Machine-learning estimates, not calculations

C, Sb on the C site paired with a C vacancy in the +1 charge state, diamond-cubic; estimated r2SCAN; migration enthalpy 10.56 eV
4H-SiC, interstitial Co next to a N interstitial; ML-estimated HSE06; Fermi-level-dependent binding energy at mid-gap 1.41 eV